These calculated values have been blurred a little, so none is exact

ferroelectric orthorhombic HfO2, Zr–vacancy defect pair (Zr_Hf–V_Hf); approximate DFT-HSE06 (remark: Zr_Hf–v_Hf(0) has rearranged away from the named sites; the host may rearrange around Zr_Hf–v_Hf(0); the host may rearrange around Zr_Hf–v_Hf(-1); Zr_Hf–v_Hf can rearrange into a lower defect); transition level above valence band (0/-1) 1.48 eV